Estimated by a model fitted to DFT

With ML-r²SCAN+rVV10, we obtain for Ce(111) on Sn-ended Ti2SnC(0001) (211 MAX structure) (remark: this method has passed no lab check, and failed one on pairs that react) a reversible work per unit area to separate the interface into two free surfaces of 2.82 J m⁻². With ML-r²SCAN+rVV10, we obtain for a LaCd(110)/Ta2B(001) stack a work per unit area to separate the interface into two free surfaces of 2.68 J m⁻². With ML-r²SCAN+rVV10, we obtain for a V3Si(100)/CaO(100) stack (remark: this method failed a lab check: work of separation) a work per unit area to separate the interface into two free surfaces of 1.65 J m⁻². With ML-r²SCAN+rVV10, we obtain for a Cu2HgSiTe4(001)/TiS2(0001) stack a work per unit area to separate the interface into two free surfaces of 0.44 J m⁻².